Surrogate-model predictions

- GeO$_{2}$(110) (rutile type) covered by CoAl(110): surrogate r2SCAN+rVV10 (remark: this method failed a lab check: a work of adhesion's change between two substrates) W$_{sep}$ 1.8 J/m²
- cubic LaNi$_{2}$(110)/antiperovskite Ti$_{3}$AlC(110) stack: surrogate r2SCAN+rVV10 W$_{sep}$ 3.8 J/m²
- tetragonal Mn$_{2}$Au(001)/cubic HfN(100) stack: surrogate r2SCAN+rVV10 W$_{sep}$ 3.6 J/m²
- cubic LaCd(100)/fcc Rh(110) stack: surrogate r2SCAN+rVV10 W$_{sep}$ 4.7 J/m²
- cubic Fe$_{4}$N(111)/fcc Pd(111) stack: surrogate r2SCAN+rVV10 W$_{sep}$ 4.9 J/m²
- Si$_{3}$N$_{4}$(0001) (β-silicon nitride type) covered by CuZn(110): surrogate r2SCAN+rVV10 (remark: this method failed its lab check) W$_{sep}$ 1.4 J/m²
- Fm-3m Pt(100) on Pmc21 InGaN2(100) [wurtzite (11-20)]: surrogate r2SCAN+rVV10 (remark: this method failed a lab check: work of separation) W$_{sep}$ 2.9 J/m²
- Fd-3m LuRh2(111) on P63/mmc V2AlC(0001): surrogate r2SCAN+rVV10 W$_{sep}$ 5.2 J/m²
- orthorhombic SrH$_{2}$(100)/hexagonal CdS(10$\bar{1}$0) stack: surrogate r2SCAN+rVV10 W$_{sep}$ 1 J/m²
- trigonal Ta$_{2}$C(0001)/hexagonal LiPd(0001) stack: surrogate r2SCAN+rVV10 W$_{sep}$ 4.4 J/m²
- hexagonal VB$_{2}$(10$\bar{1}$2)/B2 TiTc(110) stack: surrogate r2SCAN+rVV10 W$_{sep}$ 4.7 J/m²
- wurtzite-structured ZnO(11$\bar{2}$0) covered by Pd(001): surrogate r2SCAN+rVV10 (remark: this method failed a lab check: a work of adhesion's change between two substrates) W$_{sep}$ 1.5 J/m²
- bcc Nb(110)/tetragonal CrO$_{2}$(100) stack: surrogate r2SCAN+rVV10 W$_{sep}$ 3.7 J/m²
- tetragonal Mo$_{3}$B$_{2}$(110)/orthorhombic BaPd(010) stack: surrogate r2SCAN+rVV10 W$_{sep}$ 1.8 J/m²
- tetragonal TaO$_{2}$(100)/cubic RuGe(100) stack: surrogate r2SCAN+rVV10 (remark: this method failed a lab check: work of separation) W$_{sep}$ 1.8 J/m²
- rhombohedral Ti$_{5}$Al$_{2}$C$_{3}$(0001)/hexagonal Ti(10$\bar{1}$1) stack: surrogate r2SCAN+rVV10 W$_{sep}$ 4.2 J/m²
- tetragonal CrO$_{2}$(101)/loellingite FeAs$_{2}$(010) stack: surrogate r2SCAN+rVV10 (remark: this method failed a lab check: work of separation) W$_{sep}$ 1.3 J/m²
- I4/mcm Zr2Si(101) on Im-3m Na(110): surrogate r2SCAN+rVV10 W$_{sep}$ 1.1 J/m²
- hexagonal AlB$_{2}$(10$\bar{1}$1)/half-Heusler LiAlGe(110) stack: surrogate r2SCAN+rVV10 (remark: this method failed a lab check: work of separation) W$_{sep}$ 1.5 J/m²
- B2 VTc(110)/hexagonal MoSe$_{2}$(0001) stack: surrogate r2SCAN+rVV10 (remark: this method failed a lab check: work of separation) W$_{sep}$ 1.5 J/m²
- Fd-3m LiZn(111) on Pbca HfO2(010): surrogate r2SCAN+rVV10 (remark: this method failed a lab check: work of separation) W$_{sep}$ 1.3 J/m²
- P6422 TaSi2(10-10) on Fm-3m LaH2(110): surrogate r2SCAN+rVV10 W$_{sep}$ 2 J/m²
- Im-3m Fe(100) on Fd-3m ZrW2(110): surrogate r2SCAN+rVV10 W$_{sep}$ 4.7 J/m²
- hexagonal Co(10$\bar{1}$1)/fcc Pd(100) stack: surrogate r2SCAN+rVV10 W$_{sep}$ 3.8 J/m²
- tetragonal WB(001)/rhombohedral Bi$_{2}$Te$_{3}$(0001) stack: surrogate r2SCAN+rVV10 (remark: this method failed a lab check: work of separation) W$_{sep}$ 0.8 J/m²
- L10 MnPt(001)/perovskite CaSnO$_{3}$(010) stack: surrogate r2SCAN+rVV10 (remark: this method failed a lab check: work of separation) W$_{sep}$ 2.5 J/m²
- Fm-3m Pt(111) on Pnma Sr3SiO(010): surrogate r2SCAN+rVV10 (remark: this method failed a lab check: work of separation) W$_{sep}$ 2.1 J/m²
- Mg(0001) on PtSi(210) (MnP structure): surrogate r2SCAN+rVV10 (remark: this method has passed no lab check, and failed one on pairs that react) W$_{sep}$ 2.2 J/m²
- bcc Li(110)/bcc Cs(110) stack: surrogate r2SCAN+rVV10 W$_{sep}$ 0.4 J/m²
- orthorhombic Cu$_{3}$Ge(100)/cubic Rb$_{2}$O(110) stack: surrogate r2SCAN+rVV10 (remark: this method failed a lab check: work of separation) W$_{sep}$ 1 J/m²
- tetragonal Mn$_{2}$Au(001)/orthorhombic NiSi(001) stack: surrogate r2SCAN+rVV10 W$_{sep}$ 3.6 J/m²
- rhombohedral KSmS$_{2}$(10$\bar{1}$4)/cubic BaZrO$_{3}$(100) stack: surrogate r2SCAN+rVV10 W$_{sep}$ 1.3 J/m²